Estimates, from a fitted model

ML-estimated work function [eV]:
FeTe₀.₅₉S₀.₄₁ is 4.83
AuAg₄Fe₃ is 4.33
Lu₃Si₅ is 4.03
Li₂B is 2.99
H2PC3SNBr3 is 5.02
PbBi₀.₅Sb₁.₅Te₄ is 5.10
GdH₂Cl is 4.03
BaZn6 is 3.53
SbTe is 4.79
MgWCO is 3.73
OH₆NSnCl₃ is 4.89
Sr3Se2O is 3.48
LiCo6 is 4.06
Mo₃Nd₂SrO₁₁ is 4.14
Ru₆Eu is 4.02
La₀.₃₅Ca₀.₆₅B₆ is 2.65
Li₅Si₃ is 3.04
La₀.₁Eu₀.₉B₆ is 3.42
Ce₀.₃La₀.₇B₆.₂ is 2.40
W₀.₉₅Te₀.₀₅O₃ is 6.28
K3GdBr6 [P21/c] is 3.93
TlSiTa₂Se₆ is 4.44
ZnNa₆S₄ is 3.93
GaSiSe is 5.05
Zn₆Si₃GeS₁₄ is 5.64
Na₃RhCl₅.₉₂F₀.₀₈ is 5.19
TiGa₀.₄Si₁.₆ is 4.38
Co₀.₄₇Al₂.₅₃O₄ [Fd-3m] is 4.88
In₂Zn₇MgY₂Se₁₄ is 5.06
BeNa₂SiS₄ is 4.86
Li₄NF is 3.45
Zr₃GeO is 3.70